Machine-learning estimates, not calculations

{"formula": "Pt(001)/Nb₂O₅(100) (B-type pentoxide type)", "xc": "ML-r2SCAN+rVV10", "remark": "this method failed a lab check: a work of adhesion's change between two substrates", "work of separation [J/m²]": 1.2}
{"formula": "W₂C(010)/Ti₂GaC(0001)", "xc": "ML-r2SCAN+rVV10", "work of separation [J/m²]": 5.1}
{"formula": "Bi₂Te₃(0001)/Er₂O₂Se(0001)", "xc": "ML-r2SCAN+rVV10", "work of separation [J/m²]": 0.3}
{"formula": "Ti₅Si₃(101̄1)/LaPt₂(110)", "xc": "ML-r2SCAN+rVV10", "work of separation [J/m²]": 3.6}
{"formula": "F-43m AlSb(110) on Pbcn Rh2O3(010)", "xc": "ML-r2SCAN+rVV10", "work of separation [J/m²]": 2.6}
{"formula": "Co₂FeAl(100)/HfIr₃(111)", "xc": "ML-r2SCAN+rVV10", "work of separation [J/m²]": 4.5}
{"formula": "P-4m2 InGaP2(100) [zincblende (110)] on P63/mmc AgAlO2(10-10)", "xc": "ML-r2SCAN+rVV10", "work of separation [J/m²]": 0.8}
{"formula": "BaSe(100)/AlTaO₄(010)", "xc": "ML-r2SCAN+rVV10", "work of separation [J/m²]": 1.4}
{"formula": "CuBSe₂(101)/BaSiN₂(010)", "xc": "ML-r2SCAN+rVV10", "work of separation [J/m²]": 0.6}
{"formula": "Zr₅Al₃C(101̄0)/AlB2-type YSi₂(101̄0)", "xc": "ML-r2SCAN+rVV10", "work of separation [J/m²]": 2.9}
{"formula": "Fm-3m SnF3(110) on I-42d CuInTe2(110)", "xc": "ML-r2SCAN+rVV10", "work of separation [J/m²]": 0.4}
{"formula": "Ta₄N₅(100)/Ru(0001)", "xc": "ML-r2SCAN+rVV10", "work of separation [J/m²]": 3.4}
{"formula": "Ni₃Si(111)/Li(110)", "xc": "ML-r2SCAN+rVV10", "work of separation [J/m²]": 2.2}
{"formula": "Fd-3m MgCu2(100) on P-6m2 ZrTe(10-11)", "xc": "ML-r2SCAN+rVV10", "work of separation [J/m²]": 2.1}
{"formula": "Co₃O₄(110)/LaScO₃(001)", "xc": "ML-r2SCAN+rVV10", "work of separation [J/m²]": 2.6}
{"formula": "Pm-3m VRh3(100) on I4/m Hf5Te4(110)", "xc": "ML-r2SCAN+rVV10", "work of separation [J/m²]": 2.6}
{"formula": "Bi₄Se₃(0001)/ZrGe(010)", "xc": "ML-r2SCAN+rVV10", "work of separation [J/m²]": 1.4}
{"formula": "Ta₂C(0001)/Ta(111)", "xc": "ML-r2SCAN+rVV10", "work of separation [J/m²]": 4.6}
{"formula": "Zr₂InN(0001)/BaMgF₄(010)", "xc": "ML-r2SCAN+rVV10", "remark": "this method failed a lab check: work of separation", "work of separation [J/m²]": 0.5}
{"formula": "Fm-3m NdSb(100) on P4/mbm YB4(001)", "xc": "ML-r2SCAN+rVV10", "work of separation [J/m²]": 2}
{"formula": "MnTe(0001)/rhombohedral MoS₂(0001)", "xc": "ML-r2SCAN+rVV10", "work of separation [J/m²]": 0.2}
{"formula": "BaTe₃(100)/Ga₂Te₅(100)", "xc": "ML-r2SCAN+rVV10", "work of separation [J/m²]": 0.4}
{"formula": "V₃Ge(110)/CdTe(110)", "xc": "ML-r2SCAN+rVV10", "remark": "this method failed a lab check: work of separation", "work of separation [J/m²]": 2.3}
{"formula": "Ga(010)/KBr(110) (rock salt type)", "xc": "ML-r2SCAN+rVV10", "remark": "this method failed a lab check: a work of adhesion's change between two substrates", "work of separation [J/m²]": 0.4}